Estimated by a model fitted to DFT

| compound | functional | work of separation [J/m^2] |
|---|---|---|
| AlGaAs$_2$(001) [zincblende (100)]/Bi$_2$TeO$_6$(110) | surrogate r2SCAN+rVV10 | 1.4 |
| perovskite CaSnO$_3$(010)/Si(100) | surrogate r2SCAN+rVV10 | 2 |